ML estimates for known or invented materials

According to ML-r²SCAN+rVV10 shifted to the HSE06 gap, orthorhombic PdHgSCl (Pbam, orthorhombic) has a double refraction for 589 nm light of 0.79.